Surrogate-model predictions for real and hypothetical materials (not simulated directly)

## amorphous Ti0.8Nd0.2S1.9/GaN heterojunction
ML-r2SCAN with hybrid band edges results
remark: a learned potential made the glass; this method failed a lab check; 4f levels left out
conduction band offset (insulator minus the semiconductor): 0.60 eV

## orthorhombic Sb2OMn2 (1 1 0) surface (#31)
ML-r2SCAN+D4 results
work function: 4.55 eV

## monoclinic Pa2OF8 (#12), 300 K
ML-DFT-r2SCAN results
isotopically pure lattice thermal conductivity: 2.12 W/(m·K)

## junction between In0.625Al0.25Ga0.125As and Al0.9375Ga0.0625As0.5P0.5, coherently strained to (001)-oriented InP
ML-HSE06 with spin–orbit coupling results
remark: this method failed a lab check
VBO (first layer relative to the second layer): 0.35 eV

## Sb5PtAg4 (P4/mmm)
ML-DFT-r2SCAN results
free-carrier plasma frequency: 6.08 eV

## junction between In0.3125Al0.125Ga0.5625As and HgxZn1−xSe (x = 0.375), coherently strained to (001)-oriented In0.625Al0.375As
ML-HSE06 with spin–orbit coupling results
remark: this method failed a lab check
VBO (first layer relative to the second layer): 0.51 eV

## orthorhombic CoNi7B8 (#35)
ML-DFT-r2SCAN results
ΔEf: -0.21 eV atom⁻¹

## trigonal SnS2 (#164), neutral V_S defect, sulfur chemical potential at its upper limit
ML-DFT-r2SCAN results
formation enthalpy: 2.14 eV

## Zn(0001)/LiAlO2(100) interface
ML-r2SCAN+rVV10 with HSE06 band edges results
Schottky barrier Φn: 2.31 eV

## monoclinic BaMgPt2O6 (#12)
ML-DFT-HSE06 results
predicted VBM–CBM gap: 3.87 eV

## film of I41/a CaZnF4(001) on Fd-3m Si(110)
ML-r2SCAN+rVV10 with HSE06 band edges results
VBO (film relative to the substrate): -5.65 eV

## hexagonal Cs2AcF6 (#189)
ML-DFT-r2SCAN results
bulk modulus K: 38.7 GPa